Estimates for ideal, clean interfaces

Within ML-estimated r2SCAN+rVV10, the cubic K2Pt(110)/monoclinic HfSe3(001) interface is found to have a work of separation of 0.8 J/m².

Within ML-estimated r2SCAN+rVV10, the orthorhombic AlTaO4(010)/orthorhombic BiF3(010) interface is found to have a work of separation of 0.8 J/m².

Fm-3m Pt(110) on P4/mbm Hf3Ge2(100) was studied in ML-estimated r2SCAN+rVV10, where its work of separation equals 5.9 J/m².

Within ML-estimated r2SCAN+rVV10, P-6m2 MoC(10-10) on R-3m KErTe2(10-14) (remark: this method failed a lab check: work of separation) is found to have a work of separation of 1 J/m².

Within ML-estimated r2SCAN+rVV10, the cubic InP(110)/cubic TiPtGe(100) interface is found to have a work of separation of 1.8 J/m².

Within ML-estimated r2SCAN+rVV10, the O-terminated PtCoO2(0001)/Ce(001) interface (remark: this method has passed no lab check, and failed one on pairs that react) is found to have a work of separation of 5.2 J/m².

the hexagonal Ti(10-11)/tetragonal WSi2(001) interface was studied in ML-estimated r2SCAN+rVV10, where its work of separation equals 4.6 J/m².

Within ML-estimated r2SCAN+rVV10, P-6m2 WN(0001) on Pm-3m LaB6(111) is found to have a work of separation of 5.1 J/m².

the α-silicon nitride-structured Si3N4(10−10)/Ga(010) interface was studied in ML-estimated r2SCAN+rVV10 (remark: this method failed its lab check), where its work of separation equals 2.1 J/m².

Within ML-estimated r2SCAN+rVV10, the tetragonal LaCuOS(101)/cubic SnTe(111) interface is found to have a work of separation of 0.7 J/m².

Within ML-estimated r2SCAN+rVV10, the rock salt-structured TaN(001)/La(111) interface (remark: this method has passed no lab check, and failed one on pairs that react) is found to have a work of separation of 2.4 J/m².

P21/m MoTe2(001) on Pnma Co2Si(101) was studied in ML-estimated r2SCAN+rVV10, where its work of separation equals 1.5 J/m².

the NbSi2(11−21)/CuAu(101) interface was studied in ML-estimated r2SCAN+rVV10 (remark: this method has passed no lab check, and failed one on pairs that react), where its work of separation equals 2.8 J/m².

Within ML-estimated r2SCAN+rVV10, P63/mmc Sr(10-11) on P6/mmm ThNi2(10-10) is found to have a work of separation of 2.4 J/m².

the tetragonal CoPt(100)/hexagonal ThIr5(10-10) interface was studied in ML-estimated r2SCAN+rVV10, where its work of separation equals 4.1 J/m².

the tetragonal RuO2(101)/orthorhombic AlInN2(010) [wurtzite (10-10)] interface was studied in ML-estimated r2SCAN+rVV10 (remark: this method failed a lab check: work of separation), where its work of separation equals 1.2 J/m².

the orthorhombic CaAg(111)/cubic Ar(100) interface was studied in ML-estimated r2SCAN+rVV10 (remark: this method failed a lab check: work of separation), where its work of separation equals 0.1 J/m².

R-3m Bi(01-12) on P63mc MgTe(10-10) was studied in ML-estimated r2SCAN+rVV10 (remark: this method failed a lab check: work of separation), where its work of separation equals 0.4 J/m².

Within ML-estimated r2SCAN+rVV10, the cubic Na(110)/tetragonal Mo3B2(201) interface is found to have a work of separation of 1.5 J/m².

Fd-3m TiW(100) [bcc (100)] on Pnma BaI2(001) was studied in ML-estimated r2SCAN+rVV10 (remark: this method failed a lab check: work of separation), where its work of separation equals 0.8 J/m².

the tetragonal MnGa(001)/cubic BaTe(100) interface was studied in ML-estimated r2SCAN+rVV10 (remark: this method failed a lab check: work of separation), where its work of separation equals 0.9 J/m².

P4/nmm BiOF(001) on R-3c InF3(0001) was studied in ML-estimated r2SCAN+rVV10, where its work of separation equals 0.5 J/m².

Fm-3m ScS(100) on C2/m GaTe(20-1) was studied in ML-estimated r2SCAN+rVV10 (remark: this method failed a lab check: work of separation), where its work of separation equals 0.4 J/m².

Within ML-estimated r2SCAN+rVV10, the cubic Nb3Te(100)/cubic HfO2(110) interface (remark: this method failed a lab check: work of separation) is found to have a work of separation of 2.6 J/m².

Within ML-estimated r2SCAN+rVV10, the cubic ZrRu(100)/tetragonal MoO2(101) interface is found to have a work of separation of 4.2 J/m².

the hexagonal Ti2GaC(0001)/cubic HoHg(111) interface was studied in ML-estimated r2SCAN+rVV10, where its work of separation equals 3.1 J/m².

I41/amd CaCrO4(100) on I-42d MgGeAs2(100) was studied in ML-estimated r2SCAN+rVV10, where its work of separation equals 0.6 J/m².

Within ML-estimated r2SCAN+rVV10, Pnma LaLuO3(001) on I4/mmm KrF2(112) is found to have a work of separation of 2.4 J/m².

the cubic Mo(110)/monoclinic Ca3WO6(010) interface was studied in ML-estimated r2SCAN+rVV10 (remark: this method failed a lab check: work of separation), where its work of separation equals 2.2 J/m².

Within ML-estimated r2SCAN+rVV10, the cubic YAg(110)/trigonal GeO2(10-10) interface (remark: this method failed a lab check: work of separation) is found to have a work of separation of 3.6 J/m².

the hexagonal ScB2(0001)/hexagonal Be(0001) interface was studied in ML-estimated r2SCAN+rVV10, where its work of separation equals 4.4 J/m².

Within ML-estimated r2SCAN+rVV10, Rh(111) on LaGaO3(120) (orthorhombic perovskite structure) (remark: this method failed a lab check: a work of adhesion's change between two substrates) is found to have a work of separation of 1.7 J/m².